Approximate values from a learned model for real and hypothetical materials

We ran ML-r2SCAN+rVV10 on Li7MgTaP2O12 (P-1) (at 300 K) and found that its k_L (no isotope scattering) is 4.2 W m⁻¹ K⁻¹.

We ran ML-r2SCAN on hexagonal Ga4Rh2O9 (P6322) and found that its Tr(κ_L)/3 of the isotopically pure material at room temperature (BTE, r2SCAN functional) is 15.4 W m⁻¹ K⁻¹.

We ran ML-r2SCAN on monoclinic BeSiSbP (Cc) (at T = 300 K) and found that its k_L (no isotope scattering) is 53 W m⁻¹ K⁻¹.

We ran ML-r2SCAN+rVV10 on orthorhombic Cu2HgSiSeS3 (Pmn21) (at T = 300 K) and found that its k_L (no isotope scattering) is 1.23 W m⁻¹ K⁻¹.

When orthorhombic CsCuSe (Pca21) is calculated with ML-r2SCAN+rVV10, the Tr(κ_L)/3 of the isotopically pure material at room temperature (BTE, r2SCAN functional) is 0.58 W m⁻¹ K⁻¹.

When tetragonal CaZn3S4 (P4/mmm) (at T = 300 K) is calculated with ML-r2SCAN+rVV10, the k_L (no isotope scattering) is 2.83 W m⁻¹ K⁻¹.

We ran ML-r2SCAN on triclinic Mg2Zn4Si2Sn3GeN12 (P-1) (at T = 300 K) and found that its k_L (no isotope scattering) is 23.5 W m⁻¹ K⁻¹.

When monoclinic Ag2Ga2SeS3 (C2) (at T = 300 K) is calculated with ML-r2SCAN, the k_L (no isotope scattering) is 0.71 W m⁻¹ K⁻¹.

When orthorhombic AgAuTeS3 (Iba2) is calculated with ML-r2SCAN+rVV10, the Tr(κ_L)/3 of the isotopically pure material at room temperature (BTE, r2SCAN functional) is 0.92 W m⁻¹ K⁻¹.

When monoclinic Cs4P2Se9 (C2/c) (temperature: 300) is calculated with ML-r2SCAN, the Tr(κ_L)/3 of the isotopically pure material at room temperature (BTE, r2SCAN functional) is 0.267 W m⁻¹ K⁻¹.

When CdZnO2 (Pna21) (at 300 K) is calculated with ML-r2SCAN, the k_L (no isotope scattering) is 8.6 W m⁻¹ K⁻¹.

When orthorhombic Na2GeTe3 (Cmc21) (temperature: 300) is calculated with ML-r2SCAN+rVV10, the Tr(κ_L)/3 of the isotopically pure material at room temperature (BTE, r2SCAN functional) is 0.47 W m⁻¹ K⁻¹.